About these data: all values are estimated by a machine-learned model of the named method and are neither calculated nor measured. Some random noise has been added.

The predicted solute segregation energy (energy with the dopant at its preferred interface site less that with it in the semiconductor) for one sulfur atom in an interstitial position at the interface that Si(111) forms with CaAl2 (remark: an idealized interface), using estimated r²SCAN, is -4.45 eV.
For a substitutional tellurium atom next to a substitutional selenium atom in Ge (germanium), the pair binding energy (positive if bound) for neutral pair from neutral constituents at the estimated HSE06 level of theory is 1.82 eV.
With estimated HSE06, the association energy (neutral pair from neutral constituents, energy cost of separating the pair) for the complex formed by a N substitutional on S and interstitial Mn in 2H-molybdenum disulfide is 2.41 eV.
According to estimated r²SCAN, the relaxed work of separation (cost per unit area of detaching the film, with the impurity on the more favourable face) for Rh(001) deposited over nitrogen at a coverage of 2/3 ML on BaWO4(001) (remark: not checked against measurements) equals 0.1 J/m^2.
According to estimated HSE06, the pairing energy (positive means attraction) for neutral defects for the Be$_{\mathrm{Si}}$–Sc$_{\mathrm{Si}}$ pair in zincblende Si$_{0.5}$Ge$_{0.5}$ (No. 216, alloy with ordered site occupancy) equals 0.5 eV.
Here the relaxed work of separation (cost per unit area of detaching the film, with the impurity on the more favourable face) for an interface holding 4.0e14 carbon atoms per square centimetre between Cr(110) and ZnO(10-10) (remark: not checked against measurements) is given by estimated r²SCAN as 1.3 J/m^2.
With the estimated r²SCAN functional, the interface segregation energy for the amorphous Sc0.9Al0.1O1.5/Si(001) interface with the lithium interstitial (remark: an idealized interface; a learned potential made the glass) works out to -2.35 eV.
The entry for ruthenium at an interstitial site located at the Si(111)/TaRu boundary (remark: an idealized interface) records the estimated r²SCAN solute segregation energy (energy with the dopant at its preferred interface site less that with it in the semiconductor) as -2.2 eV.
When a cobalt–palladium defect pair (Co_Ga–Pd_Ga) in GaN (gallium nitride) is treated with estimated HSE06, the pair binding energy (neutral defects, energy released on pairing) is 1.6 eV.
Evaluating the interface segregation energy (lowest-energy interface site minus semiconductor bulk site) for zinc at a site normally held by Si at the interface of Si(111) with an overlayer of Pt2Ge (Fe2P type) (remark: an idealized interface) with estimated r²SCAN gives about -1.8 eV.
With estimated r²SCAN, the relaxed work of separation (cost per unit area of detaching the film, with the impurity on the more favourable face) for a film of Zr(0001) on TiSi(110) with oxygen at a coverage of 0.87 ML at the interface (remark: not checked against measurements) is about 1.4 J/m^2.
Note that the estimated r²SCAN relaxed separation energy per unit area for the Ga(010)/CaTiO3(001) interface with a sheet density of 8.9e14 oxygen atoms per cm² (remark: not checked against measurements) is 1.2 J/m^2.
For a system consisting of the cobalt interstitial at the interface of Si(111) with an overlayer of Ir2Si (remark: an idealized interface), the estimated r²SCAN interface segregation energy (lowest-energy interface site minus semiconductor bulk site) is -1.49 eV.
We consider a defect pair of interstitial Ta and substitutional Cr (Ta(i)–Cr(Si)) in diamond cubic elemental silicon, for which the estimated HSE06 association energy for neutral pair from neutral constituents (positive means attraction) is 2.4 eV.
For Ni at an interstitial site next to W at an interstitial site in diamond cubic Si (Fd-3m, no. 227), the binding energy Eb (energy released on pairing) for neutral pair from neutral constituents at the estimated HSE06 level of theory is about 1.2 eV.
Applied to substitutional germanium on the Si site at the interface of Mo3Ge on Si(111) (remark: an idealized interface), estimated r²SCAN gives the segregation energy (final minus initial energy as the dopant leaves the semiconductor interior for the best interface site) as -0.33 eV.
Within the estimated r²SCAN approximation, the segregation energy (minimum dopant energy over interface sites minus its energy within the semiconductor) for arsenic substituting for Ge at the interface of Pt on Ge(110) (remark: an idealized interface) takes the value about -1.1 eV.
